Machine-learning estimates for possibly hypothetical materials (not simulated directly):

an ML model of a learned potential gives amorphous Ge₀.₄₅Mg₀.₃₈Ti₀.₁₇OxNy (N/(N+O) = 0.35) a density of 3.75 g/cm³.
an ML model of a learned potential gives amorphous Ge87Ti13 oxide a density of 3.21 g/cm³.
an ML model of a learned potential gives amorphous Ge₀.₇Y₀.₃OxNy (N/(N+O) = 0.37) a density of 4.49 g/cm³.
an ML model of a learned potential gives amorphous Al₀.₇₂Sr₀.₁₈Si₀.₁O₁.₄₆ a density of 3.14 g/cm³.
an ML model of a learned potential gives amorphous Ge15As28Se57 a density of 4.12 g/cm³.
an ML model of a learned potential gives amorphous Ga₁₀Se₃₉Si₃₅Te₁₆ a density of 3.73 g/cm³.
an ML model of a learned potential predicts that amorphous Ge21Ga8S71 has a density of 2.49 g/cm³.
an ML model of a learned potential predicts that amorphous Mg47Al32Ti21 oxide has a density of 3.30 g/cm³.
an ML model of a learned potential gives amorphous As₃₇Sb₂₉Se₅Si₂₉ a density of 4.72 g/cm³.
an ML model of a learned potential gives amorphous Se90Mg10 oxynitride with 24% N a density of 3.76 g/cm³.
an ML model of a learned potential predicts that amorphous Al51B37Ti12 oxide has a density of 2.76 g/cm³.
an ML model of a learned potential gives amorphous Ge₀.₈₆Al₀.₁₄OxNy (N/(N+O) = 0.18) a density of 3.52 g/cm³.
an ML model of a learned potential gives amorphous As₁₅Ga₁₁Ge₃₄Se₃₃Te₇ a density of 4.82 g/cm³.
an ML model of a learned potential predicts that amorphous As₁₅Si₇Te₇₈ has a density of 5.39 g/cm³.
an ML model of a learned potential predicts that amorphous Si₀.₅₄Ta₀.₄₂Al₀.₀₄O₂.₁₉ has a density of 4.18 g/cm³.
an ML model of a learned potential gives amorphous As₃₀Se₅Si₁₀Te₅₅ a density of 4.96 g/cm³.